Estimates, from a fitted model

# ML-estimated heat of formation [eV/atom]; ML-estimated coefficient of linear thermal expansion [ppm/°C]
Sr5CaO6, -3.11, 13.4
LaO0.3F0.7BiS2, -2.01, 16.0
VIn3Sn2Pd5, -0.47, 15.1
Na4PrSi23, -0.07, 8.5
Cs2MnO2, -1.65, 22.2
V3FeSi3, -0.51, 10.4
FeBrO, -1.25, 16.2
Nb0.91Mo0.09, -0.04, 7.5